Formula; Space group; Theory; Result
NaBaScBr6; P-31c; ML-r2SCAN+rVV10; mh 4.7 m0
Na3SF; Im-3; ML-r²SCAN; mh 3.8 m0
SrPr2NiO5; #71; ML-r2SCAN+U; mh 1.58 m0
BaMgSbF; #129; ML-r²SCAN; mh 0.61 m0
Pb2VO2(SeO3)2Br; #4; ML-r²SCAN; mh 3.7 m0
LiGdCu2F8; I222; ML-r²SCAN; mh 24.5 m0
Ca2TlIn3F12; #4; ML-r²SCAN; mh 6.1 m0
AgInSeMg; #24; ML-HSE06 with spin-orbit coupling where it matters, averaged at 300 K, over all directions; average hole effective mass (HSE06) 0.41 m0
K4Re2OCl10; #7; ML-r2SCAN+rVV10; mh 8.7 m0
Cs3Sb2NO9; #2; ML-r²SCAN; mh 34 m0
Np2NbVI4O21; #2; ML-r2SCAN+rVV10; mh 16.7 m0
ordered Cs2Te0.8Se0.2; #87; ML-r2SCAN+rVV10; mh 4.8 m0
CsYBeF6; Cc; ML-r²SCAN; mh 20.4 m0
CaZrO3; #148; ML-r²SCAN; mh 4.5 m0
Sr2YCoO5; #14; ML-r2SCAN+U; mh 12.6 m0
Ba2At3Cl; #53; ML-r2SCAN+rVV10; mh 1.36 m0